Machine-learning estimates, not calculations

Task: estimate the surrogate HSE result for a Si–S defect pair (Si_O–S_O) in o-HfO₂ (Pca2₁) (remark: shallow levels aren't counted).
Answer: (0/2+) level relative to the valence band maximum 3.09 eV